Neural-network predictions (not first-principles results):

crystal	theory	remark	ΔE_form [eV atom⁻¹]
amorphous Si9Te91	ML-r²SCAN+rVV10	a learned potential made the glass	0.1
(Zr0.41Si0.32Ti0.27)O2 glass	ML-r²SCAN+rVV10	a learned potential made the glass	-3.3
Al17.1Hf14.3Nb8.4O30.1N30.1 glass	ML-r²SCAN+rVV10	a learned potential made the glass	-2.4
Si20.9Ga9.1Ge4.9O65.2 glass	ML-r²SCAN+rVV10	a learned potential made the glass	-2.5
Sn17.6In11.3Ge6.3O64.8 glass	ML-r²SCAN+rVV10	a learned potential made the glass	-1.8
amorphous Si59H30C11 at 2.079 g/cm³	ML-r²SCAN+rVV10	a learned potential made the glass	0.2
germanium-tellurium-selenium glass (12 at.% Ge, 79 at.% Te and 9 at.% Se)	ML-r²SCAN+rVV10	a learned potential made the glass	0.1
amorphous Al87Fe13 oxide	ML-r²SCAN+rVV10	a learned potential made the glass	-3.1
amorphous W75Nb25 oxide	ML-r²SCAN+rVV10	a learned potential made the glass	-2.3
yttrium-arsenic-tellurium glass (19 at.% Y, 33 at.% As and 48 at.% Te)	ML-r²SCAN+rVV10	a learned potential made the glass	-0.4
Ge16.4Ga13.5Sn5.7O64.4 glass	ML-r²SCAN+rVV10	a learned potential made the glass	-1.8
amorphous B47W27Ti26 oxide	ML-r²SCAN+rVV10	a learned potential made the glass	-2.6
arsenic-tellurium glass (54 at.% As and 46 at.% Te)	ML-r²SCAN+rVV10	a learned potential made the glass	0.1
Al26.3Sr11.8Si5.7O43.3N12.9 glass	ML-r²SCAN+rVV10	a learned potential made the glass	-2.8
amorphous Co82Ta15B3	ML-DFT (r2SCAN)	a learned potential made the glass	0.1
amorphous Si67Zr33 oxynitride with 45% N	ML-r²SCAN+rVV10	a learned potential made the glass	-2.2
amorphous B88Mo7Si5 oxide	ML-r²SCAN+rVV10	a learned potential made the glass	-2.6
Hf15.4Ta11.9Si4.1O68.7 glass	ML-r²SCAN+rVV10	a learned potential made the glass	-3.3
amorphous Si69Al24W7 oxynitride with 19% N	ML-r²SCAN+rVV10	a learned potential made the glass	-2.5
amorphous Hf55La45 oxide	ML-r²SCAN+rVV10	a learned potential made the glass	-3.8
glassy iron-cobalt-yttrium (60 at.% Fe, 23 at.% Co and 17 at.% Y)	ML-DFT (r2SCAN)	a learned potential made the glass	0.1
silicon-arsenic-tellurium glass (37 at.% Si, 29 at.% As and 34 at.% Te)	ML-r²SCAN+rVV10	a learned potential made the glass	0.1
(Al0.55B0.23In0.22)2O3 glass	ML-r²SCAN+rVV10	a learned potential made the glass	-2.7
Zr/B-doped SiO2 glass (8 cation % Zr and 6 cation % B)	ML-r²SCAN+rVV10	a learned potential made the glass	-3.0
tungsten-silicon-nitrogen glass (7 at.% W, 79 at.% Si and 14 at.% N, mass density 2.470 g cm⁻³)	ML-r²SCAN+rVV10	a learned potential made the glass	0.0
Al26.7Si11.7B2O45.9N13.7 glass	ML-r²SCAN+rVV10	a learned potential made the glass	-2.6
(Si0.73Hf0.27)O2 glass	ML-r²SCAN+rVV10	a learned potential made the glass	-3.1
Y22.8Hf17.2O42.6N17.4 glass	ML-r²SCAN+rVV10	a learned potential made the glass	-3.2
Ga16.4Si14.1Zn5B2.7O61.8 glass	ML-r²SCAN+rVV10	a learned potential made the glass	-2.4
amorphous Ni83P17	ML-DFT (r2SCAN)	a learned potential made the glass	-0.2
arsenic-antimony-selenium glass (4 at.% As, 42 at.% Sb and 54 at.% Se)	ML-r²SCAN+rVV10	a learned potential made the glass	-0.1
amorphous Al46Si28Zn26 oxide	ML-r²SCAN+rVV10	a learned potential made the glass	-2.8